{"compound": "tetragonal ScCoGe(101) surface", "space_group": "No. 139", "method": "ML-RPBE", "RPBE ΔE_ads(*H) [eV]": -0.81}
{"compound": "monoclinic CaTe3P2S2", "space_group": "No. 14", "method": "ML-HSE", "estimated energy band gap [eV]": 1.54}